## Al1 Co2 Ti3 in No. 123
ML-r²SCAN results
reflectance (550 nm): 51.3 %